- interface between YSn<sub>3</sub> and AlGaN<sub>2</sub>(000-1): ML-r²SCAN interfacial energy 0.77 J/m²
- tungsten disilicide (001) (I4/mmm)/hafnium oxide (100) (P4<sub>2</sub>/nmc): ML-r2SCAN+rVV10 (remark: this method failed a lab check) interfacial work of separation 1.83 J/m²
- Sr3Cd3Si4O14 (Cm): ML-r2SCAN0 formation energy -2.77 eV/atom
- DyHf<sub>2</sub>Al<sub>4</sub>(105) surface (No. 139): an ML model of the study of adsorption in HSE06+D4 (starting from r2SCAN's structures) adsorption energy of oxygen from HSE06 with the D4 dispersion correction -2.94 eV